Estimates for ideal, clean interfaces

Formula  Functional  Remark  Work of separation [J/m²]
Sr(111)–Sc$_2$Si$_2$O$_7$(110) interface  surrogate r2SCAN+rVV10  this method failed a lab check: a work of adhesion's change between two substrates  0.8
P$\bar{3}$m1 La$_2$O$_3$(0001) with a P4/nmm NdOCl(001) overlayer  surrogate r2SCAN+rVV10  -  0.4